Estimates from a network trained on simulations for real and hypothetical materials (not simulated directly):

ML-DFT-r2SCAN gives monoclinic CuNa2NpO6 (space group C2/m, monoclinic) a m_h of 2.9 m0.
ML-DFT-r2SCAN gives tetragonal Co2Na10OS3Se2 (space group P4/mmm, tetragonal) a m_h of 16 m0.
ML-r²SCAN+U gives tetragonal F5MgRb2 (space group P4/mmm, tetragonal) a m_h of 5 m0.
ML-r²SCAN+U gives orthorhombic InPO4 (indium(III) phosphate) (space group Pca2_1, orthorhombic) a m_h of 5 m0.
ML-DFT-r2SCAN gives CsLaW2O8 (space group C2/m) a m_h of 5 m0.
ML-DFT-r2SCAN gives orthorhombic ordered PbI0.25Cl1.75 (space group Cmcm, orthorhombic) a m_h of 1.6 m0.
ML-r²SCAN+rVV10 predicts that monoclinic KRbTe3Zr (space group P2_1/m, monoclinic) has a m_h of 0.8 m0.
ML-r²SCAN+rVV10 gives monoclinic Ga2S2Te2Zn (space group C2, monoclinic) a m_h of 0.5 m0.
ML-r²SCAN+rVV10 gives monoclinic Cl3FI2Rb6 (space group C2/m, monoclinic) a m_h of 5 m0.
ML-DFT-r2SCAN predicts that trigonal ordered Na0.5Rb0.5TcO4 (space group P-3m1, trigonal) has a m_h of 6 m0.
ML-r²SCAN+rVV10 predicts that Ag2Be2SnS5 (space group Pna21) has a m_h of 1.2 m0.
ML-r²SCAN+U predicts that tetragonal AlCoNiO4 (space group P4_122, tetragonal) has a m_h of 5 m0.
ML-r²SCAN+U+rVV10 gives triclinic AgBr6Tl2V (space group P-1, triclinic) a m_h of 3.1 m0.
ML-HSE06 with spin-orbit coupling where it matters, averaged at 300 K predicts that monoclinic Bi5O9Pr (space group Cm, monoclinic) has an average effective mass of holes with the HSE06 hybrid functional of 2.7 m0.
ML-r²SCAN+rVV10 predicts that LiSn2O3(OH)3 (space group P21) has a m_h of 7 m0.
ML-r²SCAN+rVV10 predicts that tetragonal BrClF2Sr2 (space group P4mm, tetragonal) has a m_h of 2.7 m0.
ML-r²SCAN+U predicts that orthorhombic FeI4Na2 (space group Amm2, orthorhombic) has a m_h of 4 m0.
ML-r²SCAN+rVV10 predicts that orthorhombic Cl6CsCu2Fr (space group C222_1, orthorhombic) has a m_h of 4 m0.
ML-DFT-r2SCAN gives monoclinic In3O6Y (space group P2_1/m, monoclinic) a m_h of 4 m0.
ML-DFT-r2SCAN gives triclinic Bi7Mo4O24Y (space group P1, triclinic) a m_h of 6 m0.
ML-DFT-r2SCAN predicts that monoclinic BBaS4Y (space group P2, monoclinic) has a m_h of 1.0 m0.
ML-r²SCAN+rVV10 gives triclinic TeH10C8SeN6 (space group P-1, triclinic) a m_h of 5 m0.
ML-r²SCAN+U predicts that orthorhombic LuMoO6Sr2 (space group Immm, orthorhombic) has a m_h of 4 m0.
ML-DFT-r2SCAN gives triclinic Ba2F8Sc (space group P-1, triclinic) a m_h of 9 m0.